Surrogate-model predictions for known or invented materials (not first-principles results)

crystal  symmetry  case  theory  remark  result
MgGa₂/CdSe(0001̄) interface  -  -  ML-DFT (r2SCAN)  -  γ_int -0.31 J/m^2
Pd(111)/4H-structured SiC(101̄0) interface  -  -  ML-r2SCAN+rVV10  this method failed a lab check  W_sep 3.59 J/m^2
(001)-oriented Ba1 Ru2 Sb2 surface  #139  -  ML-DFT (r2SCAN)  -  work function φ 1.46 eV
a-Ta₀.₄₂Se₀.₂₁Si₀.₂P₀.₁₇  -  -  ML-r2SCAN with HSE06's shift  a learned potential made the glass; this method failed a lab check  predicted Tauc gap energy ET 2.29 eV
La₃Sn₇/ZnTe(110) interface  -  -  ML-DFT (r2SCAN)  -  γ_int -0.27 J/m^2
Cu1 O1 Sc1  #147  -  ML-DFT (r2SCAN)  -  plasma frequency ωp 2.62 eV
Au1 Ca5 Ge2  #140  -  ML-DFT (r2SCAN)  -  B0 40.3 GPa
Ga1 Ir4 Sc5  #123  migration of the iridium interstitial, path: the easiest  ML-r2SCAN on a learned potential's paths  -  migration energy barrier 1.00 eV
Ba3Al3As5  R-3c  Li on Ba's site  ML-r2SCAN+rVV10 with HSE06 band edges  further charges may be stable  (0/-) defect level above the top of the valence band 0.17 eV
RbInI4  R3c  -  ML-r2SCAN+rVV10  -  mh 2.45 mₑ
InSb₀.₁₂₅As₀.₈₇₅/AlSb₀.₈₇₅As₀.₁₂₅ interface, (001) orientation, at the in-plane lattice constant of InAs  -  -  ML-HSE06 + SOC  this method failed a lab check  conduction band offset (AlAs₀.₁₂₅Sb₀.₈₇₅ relative to InAs₀.₈₇₅Sb₀.₁₂₅) 1.34 eV
Ag2 Ba2 Mg1 O2 Se2  #139  migration of the silver interstitial, ion charge: 1, path: the easiest  ML-HSE06 on a learned potential's paths  -  migration energy barrier 0.01 eV